## Ga4Ni2P4PdO (P2/c)
ML-r2SCAN, quasi-harmonic to first order results
mean linear thermal expansion at 300 K by r2SCAN: 9.2 10⁻⁶/K

## ordered K₀.₂Li₀.₈ (Immm)
ML-r2SCAN+rVV10, quasi-harmonic to first order results
mean linear thermal expansion at 300 K by r2SCAN: 34.3 10⁻⁶/K

## ordered W₀.₅Mo₁.₅N₃ (P3̄1m)
ML-r2SCAN meta-GGA results
mean linear thermal expansion at 300 K: 4.2 ppm/K

## Ag5 Al4 (P1̄)
ML-r2SCAN, quasi-harmonic to first order results
mean linear thermal expansion at 300 K by r2SCAN: 18.8 10⁻⁶/K

## Ag1 Hg1 Pd2 (Amm2)
ML-r2SCAN, quasi-harmonic to first order results
mean linear thermal expansion at 300 K by r2SCAN: 16.8 10⁻⁶/K

## B2 La2 Ti1 (P2₁)
ML-r2SCAN, quasi-harmonic to first order results
mean linear thermal expansion at 300 K by r2SCAN: 8.7 10⁻⁶/K

## ordered Cd₀.₂₅Hg₀.₇₅Sb₀.₅AsP₀.₅ (P2₁)
ML-r2SCAN meta-GGA results
mean linear thermal expansion at 300 K: 7.0 ppm/K

## Fe3 O14 Si2 Ta1 Zn3 (P321)
ML-r2SCAN+U results
mean linear thermal expansion at 300 K: 2.4 ppm/K